Crystal  Theory  Remark  Result
In0.25Ga0.75As/Zn0.6875Mg0.3125Se interface, pseudomorphic on GaAs0.0625P0.9375(001)  ML-HSE06 with spin–orbit coupling  this method failed a lab check  CBM of Zn0.6875Mg0.3125Se relative to In0.25Ga0.75As 0.23 eV
Hg0.4375Mg0.5625Se/Al0.125Ga0.875Sb interface, pseudomorphic on GaSb(001)  ML-HSE06 with spin–orbit coupling  this method failed a lab check  CBM of Al0.125Ga0.875Sb relative to Hg0.4375Mg0.5625Se 0.66 eV
GaSb/In0.9375Al0.0625As0.875Sb0.125 interface, pseudomorphic on InAs(110)  ML-HSE06 with spin–orbit coupling  this method failed a lab check  CBM of In0.9375Al0.0625As0.875Sb0.125 relative to GaSb -0.86 eV
In0.125Ga0.875As0.1875Sb0.8125/AlAs0.0625Sb0.9375 on GaSb(001)  ML-HSE06 with spin–orbit coupling  this method failed a lab check  CBM of AlAs0.0625Sb0.9375 relative to In0.125Ga0.875As0.1875Sb0.8125 0.72 eV
Al0.375Ga0.625As/AlAs0.6875P0.3125 interface, pseudomorphic on InP(110)  ML-HSE06 with spin–orbit coupling  this method failed a lab check  CBM of AlAs0.6875P0.3125 relative to Al0.375Ga0.625As 0.16 eV
GaAs/Si0.46875Ge0.53125 interface, pseudomorphic on Si0.3125Ge0.6875(001)  ML-HSE06 with spin–orbit coupling  this method failed a lab check  CBM of Si0.46875Ge0.53125 relative to GaAs -0.18 eV
Zn0.375Mg0.625S0.9375Te0.0625/Al0.1875Ga0.8125As interface, pseudomorphic on GaAs(110)  ML-HSE06 with spin–orbit coupling  this method failed a lab check  CBM of Al0.1875Ga0.8125As relative to Zn0.375Mg0.625S0.9375Te0.0625 -0.10 eV
In0.5Al0.5As0.1875P0.8125/In0.125Al0.875As on GaAs(001)  ML-HSE06 with spin–orbit coupling  this method failed a lab check  CBM of In0.125Al0.875As relative to In0.5Al0.5As0.1875P0.8125 -0.02 eV
Al0.8125Ga0.1875As/Al0.1875Ga0.8125As interface, pseudomorphic on GaP(001)  ML-HSE06 with spin–orbit coupling  this method failed a lab check  CBM of Al0.1875Ga0.8125As relative to Al0.8125Ga0.1875As 0.34 eV
InAs/Al0.4375Ga0.5625As0.125Sb0.875 interface, pseudomorphic on GaAs(001)  ML-HSE06 with spin–orbit coupling  this method failed a lab check  CBM of Al0.4375Ga0.5625As0.125Sb0.875 relative to InAs 0.74 eV
AlAs/Al0.0625Ga0.9375P on GaAs(001)  ML-HSE06 with spin–orbit coupling  this method failed a lab check  CBM of Al0.0625Ga0.9375P relative to AlAs -0.08 eV
Zn0.6875Cd0.3125Se/Zn0.8125Cd0.1875S0.25Se0.75 on GaAs(001)  ML-HSE06 with spin–orbit coupling  this method failed a lab check  CBM of Zn0.8125Cd0.1875S0.25Se0.75 relative to Zn0.6875Cd0.3125Se 0.15 eV
Si0.75Ge0.25/Si on Zn0.9375Cd0.0625Se(001)  ML-HSE06 with spin–orbit coupling  this method failed a lab check  CBM of Si relative to Si0.75Ge0.25 -0.16 eV
In0.375Al0.625As0.3125Sb0.6875/GaSb on In0.875Ga0.125As(001)  ML-HSE06 with spin–orbit coupling  this method failed a lab check  CBM of GaSb relative to In0.375Al0.625As0.3125Sb0.6875 -0.17 eV
Si/AlP0.5625Sb0.4375 on Si0.90625Sn0.09375(001)  ML-HSE06 with spin–orbit coupling  this method failed a lab check  CBM of AlP0.5625Sb0.4375 relative to Si 0.41 eV
In0.3125Ga0.6875As/GaAs0.9375Sb0.0625 on GaAs(001)  ML-HSE06 with spin–orbit coupling  this method failed a lab check  CBM of GaAs0.9375Sb0.0625 relative to In0.3125Ga0.6875As 0.24 eV